{"compound": "ScTlSeSO6", "space_group": "P21/m", "method": "ML-hybrid DFT (HSE06)", "predicted smallest valence-to-conduction band separation at the same k-point [eV]": 5.28}
{"compound": "MgNiSi3", "space_group": "Cmmm, #65", "method": "ML-DFT (r2SCAN)", "characteristic Debye temperature Θ [K]": 550}
{"compound": "Y4Zr7", "space_group": "C2/m, #12", "method": "ML-DFT (r2SCAN)", "energy of cohesion [eV/atom]": 4.99}
{"compound": "Mo2PtGa", "space_group": "Pmmm", "method": "ML-DFT (r2SCAN)", "energy of the lowest-lying plasmon [eV]": 18.8}
{"compound": "La2Pt4IrSi3", "space_group": "P-4m2, #115", "method": "ML-DFT (r2SCAN)", "charge-current spin polarization Pj [%]": 7}
{"compound": "LaIn5", "space_group": "Cmmm, #65", "method": "ML-DFT (r2SCAN)", "fraction of daylight transmitted by a 10-nm-thick film [%]": 17.4}
{"compound": "ZnGa2GeN4", "space_group": "I-42m", "method": "ML-hybrid DFT (HSE06)", "reflectivity below the band gap": 0.156}
{"compound": "Hf2PtAl3", "space_group": "R-3m", "method": "ML-DFT (r2SCAN)", "√⟨v_F²⟩ [×10⁵ m/s]": 4.12}
{"compound": "LuYGaSbO7", "space_group": "C2/c, #15", "method": "ML-r2SCAN+U", "hole effective mass along the c axis [m₀]": 2.58}
{"compound": "glassy Bi–Zr (64 at.% Bi and 36 at.% Zr)", "method": "ML-DFT (r2SCAN)", "remark": "a learned potential made the glass", "⟨CN⟩": 8.2}
{"compound": "SbSe", "space_group": "P63/mmc, #194", "method": "ML-r2SCAN and r2SCAN+rVV10", "reflectivity below the band gap": 0.399}
{"compound": "YNiIn2", "space_group": "Cmcm, #63", "method": "ML-DFT (r2SCAN)", "elastic tensor component C33 [GPa]": 127}
{"compound": "MgPt2O5", "space_group": "Pca21, #29", "method": "ML-DFT (r2SCAN)", "ρ [g/cc]": 9.5}
{"compound": "Ti2RhIr", "space_group": "P4/mmm, #123", "method": "ML-DFT (r2SCAN)", "√⟨v_F²⟩ [×10⁵ m/s]": 4.28}
{"compound": "Cr4SiInC2", "space_group": "P-6m2, #187", "method": "ML-DFT (r2SCAN)", "Pugh's ratio B/G": 1.50}
{"compound": "CsRbSnO3", "space_group": "Cmcm", "method": "ML-DFT (r2SCAN)", "predicted smallest valence-to-conduction band separation at the same k-point [eV]": 2.92}